About these data: all values are estimated by a machine-learned model of the named method and are neither calculated nor measured. Some random noise has been added.

The interstitial trapping energy for Si containing S at an interstitial site attached to a cluster of two Bi substituted next to a vacancy (remark: all defects neutral), according to ML-estimated HSE06, is 3.01 eV.
For the defect in Ge (Fd-3m) made by adding an interstitial S atom to a cluster of one P substituted next to a vacancy, the trapping energy (energy released when the neutral cluster binds one more neutral interstitial) at the ML-estimated HSE06 level of theory is 3.51 eV.
The pair binding strength (energy by which the neutral pair lies below its separate neutral constituents) for the W-on-Ge substitution and one Co atom in place of a host Si atom side by side in SiGe, ordered as zinc blende (the real alloy is random), according to ML-estimated HSE06, is about 1.51 eV.
If you need the cluster binding energy (isolated neutral vacancy and dopants minus the neutral cluster) for the dopant-decorated vacancy N2BeV in Si (Fd-3m), ML-estimated HSE06 gives 6.0 eV.
Question: For a single S interstitial and substitutional Pt on the Ge site in adjacent positions in the SiGe (F-43m) lattice, what is the association energy (energy released on pairing, with all species neutral) in ML-estimated HSE06? Answer: about 0.6 eV.
The short answer is that the ML-estimated HSE06 neutral-state binding energy for Re occupying one Si site with Au at an interstitial site as its nearest neighbour in SiGe (F-43m) is about 1.09 eV.
The ML-estimated HSE06 prediction for the pair binding energy of Ti at an interstitial site directly beside a single W atom replacing Si in silicon (remark: all defects neutral) is 2.0 eV.
